Predictions of a model fitted to DFT for real and hypothetical materials:

Cu alloyed with Be (T = 800 K)
functional: ML-r²SCAN
free energy change per solute atom on segregation from the bulk to grain boundaries: -0.4 eV

Ti alloyed with Ga (T = 600 K)
functional: ML-r²SCAN
free energy change per solute atom on segregation from the bulk to grain boundaries: -0.2 eV

Pd in Al at 750 K
functional: ML-r²SCAN
free energy change per solute atom on segregation from the bulk to grain boundaries: -0.4 eV

Ni alloyed with N (T = 600 K)
functional: ML-r²SCAN
free energy change per solute atom on segregation from the bulk to grain boundaries: -0.9 eV

Pt alloyed with Ir (T = 550 K)
functional: ML-r²SCAN
free energy change per solute atom on segregation from the bulk to grain boundaries: 0.0 eV

Rh alloyed with Ba (T = 600 K)
functional: ML-r²SCAN
free energy change per solute atom on segregation from the bulk to grain boundaries: -2.2 eV

Ir alloyed with I (T = 650 K)
functional: ML-r²SCAN
free energy change per solute atom on segregation from the bulk to grain boundaries: -1.8 eV

Br in Ti at 900 K
functional: ML-r²SCAN
free energy change per solute atom on segregation from the bulk to grain boundaries: -0.5 eV